Machine-learning estimates for known or invented materials

At the ML-r²SCAN+rVV10 level, AgY$_4$S$_3$ (Pnma, orthorhombic) shows an ω$_p$ of 2.64 eV.
According to ML-r2SCAN meta-GGA, Zn$_{13}$La (Fm$\bar{3}$c, cubic) has an ω$_p$ of 3.79 eV.
At the ML-r2SCAN meta-GGA level, Au2Zn3Al4 (P3m1) shows an ω$_p$ of 6.69 eV.
According to ML-r²SCAN+rVV10, La$_3$Rb$_9$SbO$_3$ (Im$\bar{3}$m, cubic) has an ω$_p$ of 1.69 eV.
According to ML-r2SCAN meta-GGA, Zn$_4$Ir$_4$Sr$_3$ (I$\bar{4}$3m, cubic) has an ω$_p$ of 1.72 eV.
At the ML-r2SCAN meta-GGA level, Ru$_4$Ag$_3$Ni$_4$Zn$_8$Zr$_3$ (P3m1, trigonal) shows an ω$_p$ of 2.92 eV.
At the ML-r2SCAN meta-GGA level, Pt2MnGe (P4/mmm) shows an ω$_p$ of 3.75 eV.
According to ML-r2SCAN meta-GGA, Cu$_2$PtZr (R3m, rhombohedral) has an ω$_p$ of 4.15 eV.